{"compound": "TbNiSb(110)/cubic GeTe(100)", "method": "ML-r2SCAN+rVV10 with HSE06 band edges", "remark": "4f levels left out", "valence band offset ΔE_v (positive if lower in GeTe) [eV]": -0.25}
{"compound": "ZnGa2Te4(100)/BaO(100)", "method": "ML-r2SCAN+rVV10 with HSE06 band edges", "valence band offset ΔE_v (positive if lower in BaO) [eV]": -0.32}
{"compound": "RbCaF3(100)/Sr3SiO(010), coincidence cell 3", "method": "ML-r2SCAN+rVV10 with HSE06 band edges", "valence band offset ΔE_v (positive if lower in Sr3SiO) [eV]": -7.07}
{"compound": "BaNiO3(10-10)/GaP(110)", "method": "ML-r2SCAN+rVV10 with HSE06 band edges", "valence band offset ΔE_v (positive if lower in GaP) [eV]": -1.53}
{"compound": "rhombohedral LaAlO3(10-14)/Ba2ZrS4(001)", "method": "ML-r2SCAN+rVV10 with HSE06 band edges", "valence band offset ΔE_v (positive if lower in Ba2ZrS4) [eV]": -1.75}
{"compound": "Ge2As2Te5(0001)/Al4CO4(010)", "method": "ML-r2SCAN+rVV10 with HSE06 band edges", "valence band offset ΔE_v (positive if lower in Al4CO4) [eV]": 3.17}
{"compound": "rhombohedral LaAlO3(10-14)/NaScO2(0001)", "method": "ML-r2SCAN+rVV10 with HSE06 band edges", "valence band offset ΔE_v (positive if lower in NaScO2) [eV]": -2.14}
{"compound": "Fm-3m GeTe(110) on P63mc ZnO(10-10)", "method": "ML-r2SCAN+rVV10 with HSE06 band edges", "valence band offset ΔE_v (positive if lower in ZnO) [eV]": 2.69}
{"compound": "Ba3P2O8(0001)/Ag3PS4(110)", "method": "ML-r2SCAN+rVV10 with HSE06 band edges", "valence band offset ΔE_v (positive if lower in Ag3PS4) [eV]": -0.92}
{"compound": "orthorhombic BaTiO3(100)/SiO2(100) (P43212), coincidence cell 2", "method": "ML-r2SCAN+rVV10 with HSE06 band edges", "valence band offset ΔE_v (positive if lower in SiO2) [eV]": 1.31}
{"compound": "Ag3PSe4(010)/AgAlTe2(110)", "method": "ML-r2SCAN+rVV10 with HSE06 band edges", "valence band offset ΔE_v (positive if lower in AgAlTe2) [eV]": -0.23}
{"compound": "Ba2ZnN2(001)/Ca2SiO4(100)", "method": "ML-r2SCAN+rVV10 with HSE06 band edges", "valence band offset ΔE_v (positive if lower in Ca2SiO4) [eV]": 3.49}
{"compound": "R-3c LaAlO3(10-14) on R-3 ZnTiO3(10-14)", "method": "ML-r2SCAN+rVV10 with HSE06 band edges", "valence band offset ΔE_v (positive if lower in ZnTiO3) [eV]": 0.23}
{"compound": "cubic CuI(110)/DyCl3(001)", "method": "ML-r2SCAN+rVV10 with HSE06 band edges", "remark": "4f levels left out", "valence band offset ΔE_v (positive if lower in DyCl3) [eV]": 3.18}
{"compound": "Ia-3 Y2O3(110) on Fm-3m CaO(100)", "method": "ML-r2SCAN+rVV10 with HSE06 band edges", "valence band offset ΔE_v (positive if lower in CaO) [eV]": -0.56}
{"compound": "AgGaS2(101)/InGaSb2(001) [zincblende (100)]", "method": "ML-r2SCAN+rVV10 with HSE06 band edges", "valence band offset ΔE_v (positive if lower in InGaSb2) [eV]": -1.46}